Rough figures, taken from calculations and perturbed at random

{"compound": "ferroelectric orthorhombic HfO2", "system": "C_O-Si_Hf complex", "method": "approximate HSE06", "+1/-2 transition level relative to the CBM (downward) [eV]": 2.51}
{"compound": "α-quartz SiO2", "system": "Sn_Si-Zr_Si complex", "method": "approximate HSE06", "binding energy of the complex formed via Sn_Si(0) + Zr_Si(0) + h⁺ → Sn_Si–Zr_Si(+1) [eV]": 0.71}
{"compound": "wurtzite ZnO", "system": "nearest-neighbour configuration of one Si atom in place of a host Zn atom and an interstitial H atom", "method": "approximate HSE06", "binding energy (positive if they attract) (between neutral defects) [eV]": 0.06}
{"compound": "wurtzite GaN", "system": "As on N's site next to interstitial N", "method": "approximate HSE06", "binding energy when E_F lies at mid-gap [eV]": -0.08}
{"compound": "anatase TiO2", "system": "nearest-neighbour configuration of the F-on-O substitution and a vacant Ti site", "method": "approximate HSE06", "remark": "the host may rearrange around F_O–v_Ti(+1)", "ε(+1/-3) measured down from the conduction band edge [eV]": 1.91}
{"compound": "4H-SiC", "space_group": "P63mc", "system": "F on C's site next to vanadium (V, which isn't a vacancy) on Si's site", "method": "approximate DFT-HSE06", "ε(+2/+3) − Ev [eV]": 0.62}
{"compound": "monoclinic ZrO2", "system": "nearest-neighbour configuration of a single O interstitial and Nb on the Zr sublattice", "method": "approximate HSE06", "remark": "Nb_Zr–O_i(+1) is lower with its parts further apart", "association energy for Nb_Zr(+1) + O_i(0) → Nb_Zr–O_i(+1) [eV]": -0.26}
{"compound": "zinc-blende GaAs", "space_group": "F-43m", "system": "Se_As-Zn_Ga pair", "method": "approximate HSE06", "energy released by the reaction Se_As(+1) + Zn_Ga(-1) → Se_As–Zn_Ga(0) [eV]": 0.53}
{"compound": "2H-MoS2", "space_group": "P63/mmc", "system": "extra, interstitial H atom paired with a H atom at an interstitial site", "method": "approximate HSE06", "binding energy when E_F lies at the conduction band's bottom [eV]": 1.62}
{"compound": "diamond cubic Si", "system": "substitutional boron on the silicon sublattice paired with a platinum atom occupying a silicon site", "method": "approximate HSE06", "binding energy (positive if they attract) (Fermi level at mid-gap) [eV]": 0.36}
{"compound": "SiGe", "space_group": "F-43m", "system": "Pd migration by the interstitial mechanism, ordered zinc-blende, charge 0", "method": "approximate HSE06", "rate-limiting migration barrier (in all three dimensions) [eV]": 0.35}
{"compound": "BN", "space_group": "F-43m", "system": "-1 state of the As interstitial, zinc-blende", "method": "approximate r2SCAN", "hopping barrier for long-range diffusion (in all three dimensions) [eV]": 6.9}
{"compound": "Si2N2O", "space_group": "Cmc21", "system": "nearest-neighbour pair of F substituting for O and a single F atom replacing O", "method": "approximate HSE06", "binding energy of the -2 complex [eV]": -0.77}
{"compound": "θ-Al2O3", "system": "In_int in the +3 charge state", "method": "approximate r2SCAN", "remark": "The r2SCAN search in the smaller supercell gave a path whose top lies 0.5 eV above this path's highest saddle in that same cell; In r2SCAN a form with the displaced host atom further from the guest, or the host further rearranged, lies up to 0.5 eV below the lowest compact form; The r2SCAN search in 100 sites also met a path whose top is at only about 0.8 eV", "kinetic barrier to long-range diffusion (along [0 1 0]) [eV]": 1.46}
{"compound": "ZrSiO4", "space_group": "I41/amd", "system": "Hf interstitial, q = +4, zircon-type", "method": "approximate r2SCAN", "hopping barrier for long-range diffusion (along [0 0 1]) [eV]": 1.27}
{"compound": "HfZrO4", "space_group": "Pc", "system": "Sr_Hf substitution beside Al on the Zr site, an ordered alloy", "method": "approximate HSE06", "remark": "the host may rearrange around Al_Zr–Sr_Hf(-1)", "-1/-3 level, VBM-referenced [eV]": 1.8}